Estimated by a model fitted to DFT

compound & symmetry & system & method & result \\
\hline
o-HfO2 & Pca21 & interstitial N in the first coordination shell of Fe occupying one Hf site & ML-estimated HSE06 & defect-pair binding energy for Fe_Hf(-1) + N_i(+2) → Fe_Hf–N_i(+1) 1.15 eV \\
β-Ga2O3 & C2/m & Ag on Ga's site next to Re on Ga's site & ML-predicted HSE06 & complex binding energy, Ag_Ga(-1) + Re_Ga(+2) → Ag_Ga–Re_Ga(+1) 1.91 eV \\